| Crystal | Space group | Method | Longitudinal acoustic velocity [km s⁻¹] |
|---|---|---|---|
| Sb2MnS4 | C2/m | ML-r²SCAN | 3.3 |
| Sc2ZnO2 | C2/m | ML-r²SCAN | 6.0 |
| K4P21Br | Cmcm | ML-r2SCAN+rVV10 | 4.2 |
| Fe30Ni3Ge8As12Pd2 | P4mm | ML-r²SCAN | 4.9 |
| YZrB4 | Pbam | ML-r²SCAN | 9.0 |
| YRu2Li2C | P4/mmm | ML-r²SCAN | 5.7 |
| Sc2Ni4ZnSn | R-3m | ML-r²SCAN | 5.3 |
| Sr3MgRu2O9 | P6_3mc | ML-r²SCAN | 6.2 |
| Ca3LaO4 | R-3m | ML-r²SCAN | 6.8 |
| ThSnC | P4_122 | ML-r²SCAN | 4.1 |
| ScTi6Ga4 | R-3m | ML-r²SCAN | 5.9 |
| Ba2PdAgSb2 | P-6m2 | ML-r2SCAN+rVV10 | 3.6 |